Surrogate-model predictions

InGaZnO4 (P2/m), complex of an Al atom occupying an In site and a Cr atom at an interstitial site, an ordered alloy; surrogate HSE06; binding energy (positive if they attract) (between neutral defects) 0.27 eV
rhombohedral LaAlO3, substitutional Ga on the La site and Sr on the La sublattice side by side; ML-HSE06; reaction energy gain for Ga_La(+1) + Sr_La(-1) → Ga_La–Sr_La(0) 0.29 eV
In0.5Ga0.5As, with In and Ga in alternate (001) planes (the real alloy is mostly random), C in place of one Ga atom beside a C atom occupying a Ga site; ML-estimated HSE06; binding energy of the pair in charge state +2 -0.16 eV
polar orthorhombic HfO2 (Pca21), nearest-neighbour configuration of F on the O sublattice and P on the O sublattice; ML-estimated HSE06; binding energy (positive if they attract) (F_O(+1) + P_O(+5) → F_O–P_O(+6)) -0.57 eV
germanium, nearest-neighbor pair of Ti at a Ge site and a Pd_Ge substitution; surrogate HSE06; binding energy (positive if they attract) (Pd_Ge(+1) + Ti_Ge(0) → Pd_Ge–Ti_Ge(+1)) 0.37 eV
rutile TiO2, N occupying one O site paired with S on the O sublattice at nearest-neighbour distance; ML-predicted HSE06; complex binding energy for total charge +8 0.24 eV
β-Ga2O3, first-neighbour pair formed by substitutional As on the O site and an interstitial Cu atom; ML-estimated HSE06; binding energy (positive if they attract) (between neutral defects) 2.55 eV
wurtzite GaN (P63mc), first-neighbour pair formed by O occupying one N site and Y substituting for Ga; estimated HSE06; binding energy, neutral complex from neutral partners 0.45 eV
Si-I, nearest-neighbour pair of a single Li interstitial and substitutional Ag on the Si site; ML-predicted HSE06; binding energy (positive if they attract) (Ag_Si(-2) + Li_i(+1) → Ag_Si–Li_i(-1)) 1.2 eV
3C-SiC (F-43m), nearest-neighbor pair of a K interstitial and a Bi atom occupying a C site; surrogate HSE06; pair binding energy for a Fermi level at the valence band's top -0.42 eV
zinc-blende GaAs (F-43m), interstitial Li beside a Sr atom occupying a Ga site; surrogate HSE06; binding energy associated with Sr_Ga(-1) + Li_i(+1) → Sr_Ga–Li_i(0) 0.49 eV
low quartz (SiO2), Ca_Si-V_Si complex; ML-HSE06; fixed-charge binding energy (q = -1) 3.53 eV
zinc-blende AlAs (F-43m), As on Al's site next to La on Al's site; ML-HSE06; fixed-charge binding energy (q = +1) 0.18 eV
zircon, ZrSiO4, nearest-neighbour configuration of the Sr-on-Zr substitution and the K interstitial; ML-predicted HSE06; binding energy (positive if they attract) (between neutral defects) 5.85 eV
bixbyite In2O3, Be atom at an interstitial site paired with a Li interstitial; surrogate HSE06; binding energy for Be_i(+2) + Li_i(+1) → Be_i–Li_i(+3) -0.56 eV
ZnTe (F-43m), F at a Te site next to interstitial O; estimated HSE06; Fermi-level-dependent binding energy at mid-gap 0.67 eV
m-ZrO2, Ca_Zr-Li_i complex; ML-predicted HSE06; binding energy when E_F lies at mid-gap 0.68 eV
wurtzite ZnO, C on O's site next to Si on Zn's site; ML-HSE06; binding energy of the complex formed via C_O(-1) + Si_Zn(+2) → C_O–Si_Zn(+1) 1.72 eV
HfZrO4 (Pc), Si on Zr's site next to interstitial O, an ordered alloy; ML-HSE06; binding energy associated with Si_Zr(+1) + O_i(0) → Si_Zr–O_i(+1) 1 eV
cubic Y2O3 (Ia-3), C on O's site next to Ta on Y's site; ML-estimated HSE06; reaction energy gain for C_O(+2) + Ta_Y(+2) → C_O–Ta_Y(+4) -0.03 eV
SiGe, ordered as zinc blende (the real alloy is random), Cu on Ge's site next to P on Ge's site; ML-HSE06; binding energy of the pair in charge state 0 0.54 eV
cuprite Cu2O, Cl on the O sublattice and C at an interstitial site side by side; surrogate HSE06; pair binding energy (Cl_O(+1) + C_i(0) → Cl_O–C_i(+1)) 0.37 eV
rutile GeO2, K on Ge's site next to Sb on Ge's site; ML-predicted HSE06; equilibrium binding energy at the valence band's top -0.27 eV
zircon-type HfSiO4, N_O-Re_Hf pair; ML-HSE06; binding energy, neutral complex from neutral partners 2.67 eV